Approximate values from a learned model for known or invented materials

Crystal, Space group, Method, Remark, Result
Si/Si₁₋ₓGeₓ (x = 0.65625) grown on Si(110), -, ML-HSE06 + spin-orbit coupling, this method failed a lab check, valence band discontinuity ΔEv (positive if higher in the first layer) -0.71 eV
Mo₅NbTi₂, I4/mmm, ML-DFT-r2SCAN, -, shear modulus 50 GPa